# Estimates from a network trained on simulations for possibly hypothetical materials (not simulated directly)

formula, space group, method, result
Ba2Sr3GeTe6, C2/m, ML-r²SCAN and r²SCAN+rVV10, high-frequency dielectric constant ε∞ 6.57
GaVO4 (gallium vanadium oxide), Cmcm, ML-r2SCAN meta-GGA, ε_elec from r2SCAN 4.08
Na5MnN4, Pmn21, ML-HSE06 hybrid DFT, high-frequency dielectric constant ε∞ 4.50
YGa2RhO6 (yttrium gallium rhodium oxide), P1, "ML-HSE06, on the structure from r²SCAN", high-frequency dielectric constant ε∞ 4.58
Sr2Mn2FeBiOF, R-3m, ML-r2SCAN meta-GGA, high-frequency dielectric constant ε∞ 10.1
Ba2CrFeO6, R3, ML-r²SCAN+U and HSE06, high-frequency dielectric constant ε∞ 5.77
RbYMnSe3 (rubidium yttrium manganese selenide), Cm, ML-HSE06 hybrid DFT, high-frequency dielectric constant ε∞ 4.85
Cu2ZnCa2K4Sb4, Ibam, ML-r²SCAN and r²SCAN+rVV10, high-frequency dielectric constant ε∞ 8.1
LiSbS2, P63/mmc, ML-HSE06 hybrid DFT, high-frequency dielectric constant ε∞ 9.7
K3WOS4H, Pmn21, ML-r²SCAN and r²SCAN+rVV10, high-frequency dielectric constant ε∞ 3.38
Ac2La2Ta2Nb4O21, I-4, ML-r2SCAN meta-GGA, high-frequency dielectric constant ε∞ 4.42
Na4Si2S5, P-1, ML-r2SCAN meta-GGA, ε_elec from r2SCAN 3.87
Li3InO3 (lithium indium oxide), P1, ML-HSE06 hybrid DFT, high-frequency dielectric constant ε∞ 3.30
NiNb2Ba2GeO10, Immm, ML-r2SCAN meta-GGA, high-frequency dielectric constant ε∞ 4.90
InNdO3 perovskite, -, ML-r2SCAN meta-GGA, high-frequency dielectric constant ε∞ 4.44
La4Al2O9 (lanthanum aluminum oxide), C2/m, ML-r2SCAN meta-GGA, ε_elec from r2SCAN 3.65
SrNbSbO6, C2221, ML-HSE06 hybrid DFT, high-frequency dielectric constant ε∞ 3.61
Sr3MoS6 (strontium molybdenum sulfide), P21/c, ML-r2SCAN meta-GGA, high-frequency dielectric constant ε∞ 9.0
C12H7N2O7Pr, Cc, ML-r2SCAN meta-GGA, ε_elec from r2SCAN 3.12
Sr2ZnCrO6 (strontium zinc chromium oxide), Fm-3m, ML-HSE06 hybrid DFT, high-frequency dielectric constant ε∞ 6.35
Gd2SrK7B15O30, R32, ML-r²SCAN0, high-frequency dielectric constant ε∞ 2.25
Al3Ti4Li11P6O33, P-1, ML-r2SCAN meta-GGA, high-frequency dielectric constant ε∞ 3.23
Li10Sb2Se7S, P-31m, ML-r2SCAN meta-GGA, high-frequency dielectric constant ε∞ 6.80
K2HgI4 (potassium mercury iodide), Cmmm, ML-r2SCAN meta-GGA, ε_elec from r2SCAN 3.41
TlSc5Hf2B8O24, R-3, ML-r2SCAN meta-GGA, ε_elec from r2SCAN 3.46
ScGaSnF6, P3m1, ML-r²SCAN and r²SCAN+rVV10, high-frequency dielectric constant ε∞ 3.02
NaAlTe2 (sodium aluminum telluride), Pna21, ML-r²SCAN and r²SCAN+rVV10, high-frequency dielectric constant ε∞ 5.13
Cs10Ba3Sr2Np10O35, P-1, ML-r2SCAN meta-GGA, high-frequency dielectric constant ε∞ 4.18
NiS (nickel sulfide), Fm-3m, ML-r²SCAN and HSE06, high-frequency dielectric constant ε∞ 12.0
ZrHf5La2S2O13, P-1, ML-r2SCAN meta-GGA, high-frequency dielectric constant ε∞ 4.94
BCl3, P63/m, ML-HSE06 hybrid DFT, high-frequency dielectric constant ε∞ 2.49
Zn3Ge6Te5Se4, P63/m, ML-r²SCAN and r²SCAN+rVV10, high-frequency dielectric constant ε∞ 14.5